Estimates for ideal, clean interfaces

Formula; Functional; Remark; Work of separation [J/m²]
half-Heusler TaRuSb(110) with a hexagonal Tc(10-10) overlayer; surrogate r2SCAN+rVV10; this method failed a lab check: work of separation; 3.7
Fm-3m Rb2S(111) on R-3m CsICl2(01-12); surrogate r2SCAN+rVV10; -; 0.21
Immm CsS(011) on Cmcm CaSO4(100); surrogate r2SCAN+rVV10; -; 0.31
fcc Cu(100) with an α-Ti2Se(110) overlayer; surrogate r2SCAN+rVV10; -; 2.79
Fd-3m LiGa(111) on Fd-3m Bi2Ru2O7(111); surrogate r2SCAN+rVV10; -; 1.88
hexagonal SrPd5(11-21) with a hexagonal TaB2(10-11) overlayer; surrogate r2SCAN+rVV10; -; 3.03
Fm-3m Co(111) on R-3m B13C2(0001); surrogate r2SCAN+rVV10; -; 4.11
fcc Cu(110) with a cubic Ca(110) overlayer; surrogate r2SCAN+rVV10; -; 2.34
hexagonal Pt2Si3(0001) with a tetragonal NbPd3(001) overlayer; surrogate r2SCAN+rVV10; -; 3.73
body-centered cubic Mo(110) with an orthorhombic PtSi(011) overlayer; surrogate r2SCAN+rVV10; -; 3.8
monoclinic ScTaO4(010) with a cubic ScPt(111) overlayer; surrogate r2SCAN+rVV10; this method failed a lab check: work of separation; 1.52
P21/c Co2Al9(001) on I-4 Cu2ZnGeTe4(001); surrogate r2SCAN+rVV10; this method failed a lab check: work of separation; 1.63
cubic PbTe(110) with a cubic TbHg(111) overlayer; surrogate r2SCAN+rVV10; this method failed a lab check: work of separation; 1.82
cubic AlAs(110) with a chalcopyrite MgGeAs2(110) overlayer; surrogate r2SCAN+rVV10; -; 1.66
I4/mcm Hf2Ge(112) on P4/mmm CoPt(100); surrogate r2SCAN+rVV10; -; 4.35
hexagonal MoC(10-10) with a Cu3Au-type NbIr3(111) overlayer; surrogate r2SCAN+rVV10; -; 5.18
tetragonal SnO2(100) with a L12-ordered CuAu3(110) overlayer; surrogate r2SCAN+rVV10; this method failed a lab check: work of separation; 1.31
orthorhombic CaNb2O4(010) with a B2 TmTl(111) overlayer; surrogate r2SCAN+rVV10; this method failed a lab check: work of separation; 1.66
rhombohedral Fe2O3(10-11) with a hexagonal ZrB2(10-11) overlayer; surrogate r2SCAN+rVV10; this method failed a lab check: work of separation; 3.16
monoclinic Ba2TiO4(10-1) with an orthorhombic perovskite NdRhO3(100) overlayer; surrogate r2SCAN+rVV10; -; 1.88
Cmcm HfGe2(010) on C2/m TaAs2(20-1); surrogate r2SCAN+rVV10; -; 2.31
hexagonal Li3As(10-11) with a cubic CaSe(100) overlayer; surrogate r2SCAN+rVV10; -; 0.82
hexagonal Y5Ge3(10-10) with a rock-salt ThGe(100) overlayer; surrogate r2SCAN+rVV10; -; 1.94
cubic FeNi3(110) with an orthorhombic BaPd(010) overlayer; surrogate r2SCAN+rVV10; -; 1.85